| formula | theory | remark | V_th shift [V] |
|---|---|---|---|
| amorphous SiO2/HfO2 interface with 3.6×10¹⁴ cations per cm² (50% Be, 50% Ra) added as an oxide layer | ML-r²SCAN | a learned potential made the glass; this method failed a lab check; the HfO2 is largely crystalline | -0.669 |
| amorphous SiO2/HfO2 stack with an oxide layer whose cations are 50% silver and 50% vanadium | ML-r²SCAN | a learned potential made the glass; this method failed a lab check; the HfO2 is largely crystalline | -0.616 |
| amorphous SiO2/HfO2 stack with an oxide layer whose cations are 75% strontium and 25% scandium | ML-r²SCAN | a learned potential made the glass; this method failed a lab check; the HfO2 is largely crystalline | -0.958 |
| amorphous SiO2/HfO2 stack with an oxide layer whose cations are 75% magnesium and 25% lithium | ML-r²SCAN | a learned potential made the glass; this method failed a lab check; the HfO2 is largely crystalline | -0.532 |
| amorphous SiO2/HfO2 stack with an oxide layer whose cations are 50% scandium and 50% yttrium | ML-r²SCAN | a learned potential made the glass; this method failed a lab check; the HfO2 is largely crystalline | -0.261 |
| amorphous SiO2/HfO2 stack with an oxide layer whose cations are 75% barium and 25% tin | ML-r²SCAN | a learned potential made the glass; this method failed a lab check; the HfO2 is largely crystalline | -1.099 |
| amorphous SiO2/HfO2 with an oxide layer of 50% Nd and 50% Sc | ML-r²SCAN | a learned potential made the glass; this method failed a lab check; the HfO2 is largely crystalline | -0.381 |
| amorphous SiO2/HfO2 stack with an oxide layer whose cations are 50% carbon and 50% tantalum | ML-r²SCAN | a learned potential made the glass; this method failed a lab check; the HfO2 is largely crystalline | -0.405 |
| amorphous SiO2/HfO2 with an oxide layer of 50% Sr and 50% W | ML-r²SCAN | a learned potential made the glass; this method failed a lab check; the HfO2 is largely crystalline | -0.662 |
| amorphous SiO2/HfO2 stack with an oxide layer whose cations are 50% magnesium and 50% tantalum | ML-r²SCAN | a learned potential made the glass; this method failed a lab check; the HfO2 is largely crystalline | -0.162 |
| amorphous SiO2/HfO2 stack with an oxide layer whose cations are 75% beryllium and 25% cesium | ML-r²SCAN | a learned potential made the glass; this method failed a lab check; the HfO2 is largely crystalline | -0.551 |
| amorphous SiO2/HfO2 stack with an oxide layer whose cations are 75% lithium and 25% germanium | ML-r²SCAN | a learned potential made the glass; this method failed a lab check; the HfO2 is largely crystalline | -0.713 |
| amorphous SiO2/HfO2 with an oxide layer of 75% Ra and 25% Y | ML-r²SCAN | a learned potential made the glass; this method failed a lab check; the HfO2 is largely crystalline | -0.968 |
| amorphous SiO2/HfO2 stack with an oxide layer whose cations are 75% samarium and 25% gallium | ML-r²SCAN | a learned potential made the glass; this method failed a lab check; the HfO2 is largely crystalline | -0.390 |
| amorphous SiO2/HfO2 with a dipole layer of Nd oxide | ML-r²SCAN | a learned potential made the glass; this method failed a lab check; the HfO2 is largely crystalline | -0.574 |
| amorphous SiO2/HfO2 stack with an oxide layer whose cations are 75% ytterbium and 25% titanium | ML-r²SCAN | a learned potential made the glass; this method failed a lab check; the HfO2 is largely crystalline | -0.153 |